monoclinic Cu2 Pt8 Ti1 in C2/m
functional: ML-r2SCAN meta-GGA
reflectance trough wavelength: 553 nm

hexagonal Sb2 Sc3 Se1 in P6<sub>3</sub>/mmc
functional: ML-r2SCAN meta-GGA
reflectance trough wavelength: 587 nm

monoclinic Ni2 Pt1 Sb3 Zn3 in P2<sub>1</sub>
functional: ML-r2SCAN meta-GGA
reflectance trough wavelength: 556 nm

monoclinic Au1 Ba3 O1 in C2/m
functional: ML-r²SCAN+rVV10
reflectance trough wavelength: 425 nm

Bi5TeF6 in P321
functional: ML-r2SCAN meta-GGA
reflectance trough wavelength: 563 nm

Sc4CoAg16Ge2 in C2/m
functional: ML-r2SCAN meta-GGA
reflectance trough wavelength: 457 nm

Zr2FeNi in Pmma
functional: ML-r2SCAN meta-GGA
reflectance trough wavelength: 457 nm

monoclinic N1 O1 Ru2 Si2 Y4 in P2/m
functional: ML-r2SCAN meta-GGA
reflectance trough wavelength: 522 nm

La6AsSe2S3 in C2/m
functional: ML-r²SCAN+rVV10
reflectance trough wavelength: 582 nm

triclinic Eu3 Pt4 Si2 in P1
functional: ML-r2SCAN meta-GGA
reflectance trough wavelength: 510 nm

monoclinic Ag7 Ga2 In2 in C2/m
functional: ML-r2SCAN meta-GGA
reflectance trough wavelength: 556 nm

orthorhombic La6 Rh1 Zn5 in Immm
functional: ML-r2SCAN meta-GGA
reflectance trough wavelength: 668 nm